Surrogate-model predictions for known or invented materials (not first-principles results):

With ML-DFT (r2SCAN), we obtain for amorphous Si₀.₇₃Ta₀.₁₉Y₀.₀₈O₁.₂₅₁N₀.₅₃₆ (remark: a learned potential made the glass) a predicted band gap Eg including band-tail states of 2.63 eV.
With ML-hybrid DFT (HSE06), we obtain for amorphous As₂₂Ge₅S₇₃ (remark: a learned potential made the glass) a predicted bandgap energy with band tails omitted of 2.90 eV.